ThBe5AlCu2Ni7 [P4/mmm] was studied in ML-DFT-r2SCAN, where its modulus of rigidity (G) equals 75 GPa.
Within ML-r2SCANh, AgCuKLiTe₂ [C2/m] (remark: without LO-TO splitting) is found to have a highest-frequency Γ mode without LO–TO splitting of 306 1/cm.
The (100) facet of Au₂Ba₃H₃ [Cmcm] was studied in ML-DFT-r2SCAN, where its surface energy equals 0.4 J/m^2.
glassy Bi₂₃.₂Sc₁₂.₆Zr₃.₅O₆₀.₇ was studied in ML-r2SCAN+rVV10 (remark: a learned potential made the glass), where its ΔE_form equals -2.3 eV/atom.
Al₆CaO₁₈RuSr₆ [R-3] was studied in ML-r2SCANh, where its optical dielectric constant equals 3.1.
Within ML-DFT-r2SCAN, Gd₄O₁₈OsZr₅ [P1] is found to have a predicted bandgap of 0.9 eV.
A neutral missing silver atom in Ag₂Cr₃S₈Ta [Pm] (Ag-rich) was studied in ML-r2SCAN+rVV10, where its defect formation energy equals 0.7 eV.
Within ML-r2SCAN with HSE06 band edges, the calcium digermanide–indium arsenide (110) interface (remark: this method failed a lab check) is found to have a Schottky barrier Φn of -0.6 eV.
C14H15Br5O [P-1] was studied in ML-r2SCAN+rVV10, where its effective mass of electrons equals 5 m_0.
Within an ML model of a learned potential, glassy Mg₂₁.₇Al₁₅.₉Ta₆.₆O₄₂.₉N₁₂.₈ is found to have a density (d) of 4.1 g/cm3.
Tin at the barium position in barium zirconate (BaZrO₃) [R-3c] (in the growth that favours it most) was studied in ML-r2SCAN with HSE06 band edges (remark: further charges may be stable), where its defect formation enthalpy with the Fermi energy at midgap equals 1.1 eV.
amorphous Si57P32Ta11 oxide was studied in ML-r2SCAN+rVV10 (remark: a learned potential made the glass), where its elastic modulus equals 62 GPa.
H12C11N2O2 [P1] was studied in ML-r2SCAN+rVV10, where its enthalpy of formation equals -0.2 eV/atom.
Within ML-r2SCAN+rVV10, glassy Sn₁₉.₂Al₁₀.₅In₆.₅O₆₃.₈ (remark: a learned potential made the glass) is found to have a ΔE_form of -2.1 eV/atom.
Gd5Si3 on SiGe(001) was studied in ML-r2SCAN with HSE06 band edges (remark: this method failed a lab check; 4f levels left out), where its Schottky barrier Φn equals 0.4 eV.
crystalline TaVN₂/a-ZrO₂ was studied in ML-DFT-r2SCAN (remark: a learned potential made the glass), where its work of adhesion Wad for rigid separation equals 2.5 J/m^2.